Machine-learning estimates, not calculations

ScAl3(100)/LaOF(101) stack
functional: ML-r2SCAN+rVV10
remark: this method failed a lab check: work of separation
work of separation: 1.01 J/m²

ScAs(100)/MgSc2S4(100) stack
functional: ML-r2SCAN+rVV10
remark: this method failed a lab check: work of separation
work of separation: 0.82 J/m²

HfH2(112)/Cu(100) stack
functional: ML-r2SCAN+rVV10
work of separation: 2.3 J/m²

Pr2O2S(0001)/AgInS2(101) stack
functional: ML-r2SCAN+rVV10
work of separation: 0.64 J/m²

W2C(101)/SrZn2P2(0001) stack
functional: ML-r2SCAN+rVV10
remark: this method failed a lab check: work of separation
work of separation: 2.48 J/m²

I41/amd MoB(001) on I41/a ZrGeO4(001)
functional: ML-r2SCAN+rVV10
remark: this method failed a lab check: work of separation
work of separation: 1.22 J/m²

Ca(001) on top of Al2O3(11−20) (corundum type)
functional: ML-r2SCAN+rVV10
remark: this method failed a lab check: a work of adhesion's change between two substrates
work of separation: 1.46 J/m²

P63mc Ru7B3(0001) on Imm2 Cu2SnTe3(101)
functional: ML-r2SCAN+rVV10
work of separation: 2.85 J/m²

β-W(110)/BaAgP(10-12) stack
functional: ML-r2SCAN+rVV10
remark: this method failed a lab check: work of separation
work of separation: 2.4 J/m²

HfGe2(010)/LaRh2(110) stack
functional: ML-r2SCAN+rVV10
work of separation: 3.45 J/m²

Ag(111) on Y2SiO5(−111) (X2 oxyorthosilicate structure)
functional: ML-r2SCAN+rVV10
remark: this method failed a lab check: a work of adhesion's change between two substrates
work of separation: 0.8 J/m²

TiN(100)/BiSe2(100) stack
functional: ML-r2SCAN+rVV10
remark: this method failed a lab check: work of separation
work of separation: 1 J/m²

Cr(110) on top of ruthenium diboride-type RuB2(110)
functional: ML-r2SCAN+rVV10
remark: this method has passed no lab check, and failed one on pairs that react
work of separation: 4.81 J/m²

Ti3Al(10-10)/TaB(010) stack
functional: ML-r2SCAN+rVV10
work of separation: 4.92 J/m²

MoSi2(110)/Ir(100) stack
functional: ML-r2SCAN+rVV10
work of separation: 5.45 J/m²

Pn-3m Cu2O(111) on Pmc21 AlGaN2(010) [wurtzite (10-10)]
functional: ML-r2SCAN+rVV10
work of separation: 2.29 J/m²

Pm-3m ScAl3(111) on Pnma LaGaO3(110)
functional: ML-r2SCAN+rVV10
remark: this method failed a lab check: work of separation
work of separation: 1.38 J/m²

P63/mmc Ti2GaN(0001) on Fm-3m Cu(110)
functional: ML-r2SCAN+rVV10
work of separation: 4.19 J/m²

PdTe2(0001)/SrWO4(101) stack
functional: ML-r2SCAN+rVV10
remark: this method failed a lab check: work of separation
work of separation: 0.32 J/m²

Gd2BiO2(103)/AgAlS2(101) stack
functional: ML-r2SCAN+rVV10
remark: this method failed a lab check: work of separation
work of separation: 0.98 J/m²

LaRu2(100)/RbH(100) stack
functional: ML-r2SCAN+rVV10
remark: this method failed a lab check: work of separation
work of separation: 0.96 J/m²

Fd-3m CoAl2O4(110) on Pnma LaFeO3(100)
functional: ML-r2SCAN+rVV10
work of separation: 3.06 J/m²

R-3m Ba2PCl(01-12) on P3221 SiO2(10-10)
functional: ML-r2SCAN+rVV10
work of separation: 1.23 J/m²

HfIr3(100)/BaCO3(101) stack
functional: ML-r2SCAN+rVV10
remark: this method failed a lab check: work of separation
work of separation: 1.14 J/m²

CuAlTe2(001)/Te(10-10) stack
functional: ML-r2SCAN+rVV10
work of separation: 0.56 J/m²

Ca2Si(100)/BaMg2Sb2(10-11) stack
functional: ML-r2SCAN+rVV10
work of separation: 1 J/m²

Hf2S(0001)/TiRu(110) stack
functional: ML-r2SCAN+rVV10
work of separation: 4.38 J/m²

Be(10-11)/LaGa2(0001) stack
functional: ML-r2SCAN+rVV10
work of separation: 2.38 J/m²

ZrN(100)/InBr(010) stack
functional: ML-r2SCAN+rVV10
remark: this method failed a lab check: work of separation
work of separation: 0.97 J/m²

P63/mmc Co(10-11) on Fm-3m CoSi2(111)
functional: ML-r2SCAN+rVV10
work of separation: 3.92 J/m²

Ca(001) on top of Sr-terminated orthorhombic perovskite-type SrHfO3(010)
functional: ML-r2SCAN+rVV10
remark: this method failed a lab check: a work of adhesion's change between two substrates
work of separation: 0.62 J/m²

Be(0001)/Ti3InN(110) stack
functional: ML-r2SCAN+rVV10
work of separation: 3.57 J/m²